Calculated results with some random noise added

4H-carborundum, Mg replacing Si paired with Be replacing Si by approximate HSE (remark: at or just beyond a band edge in HSE06) → transition level above valence band (+1/0) 0.45 eV
monoclinic HfO2 (P21/c), Al on Hf's site next to In on Hf's site by approximate HSE (remark: the host may rearrange around Al_Hf–In_Hf(+1); a lower state of Al_Hf–In_Hf(+1) may be missing; the host may rearrange around Al_Hf–In_Hf(0)) → transition level above valence band (+1/0) 0.39 eV